formula; method; remark; electron barrier [eV]
Y₅Si₃/Ga₂AsP(001); ML-r2SCAN with HSE06 band edges; this method failed a lab check; 0.73
Au₂Bi/ZnO(0001̄); ML-r2SCAN with HSE06 band edges; this method failed a lab check; 0.51
NbB2 on Si(110), with segregated Ir; ML-r2SCAN with HSE06 band edges; this method failed a lab check; 0.57
Lu₅Si₃/GaAs(110); ML-r2SCAN with HSE06 band edges; this method failed a lab check; 0.43
NbGe₂/ZnSe(001); ML-r2SCAN with HSE06 band edges; this method failed a lab check; 1.15
Ho/3C-SiC(100); ML-r2SCAN with HSE06 band edges; "this method failed a lab check; 4f levels left out"; 0.42
VRh₃/c-BN(001); ML-r2SCAN with HSE06 band edges; this method failed a lab check; 3.45
Ir/GaN(0001̄); ML-r2SCAN with HSE06 band edges; this method failed a lab check; 1.11
Pd₃Sn/Si(111), with interfacial Sb; ML-r2SCAN with HSE06 band edges; this method failed a lab check; 0.46
NbAu₂/AlP(001); ML-r2SCAN with HSE06 band edges; this method failed a lab check; 0.77
CoSi/CdSe(0001); ML-r2SCAN with HSE06 band edges; this method failed a lab check; -0.15
TiFe2Ga on GaN(000-1); ML-r2SCAN with HSE06 band edges; this method failed a lab check; 0.57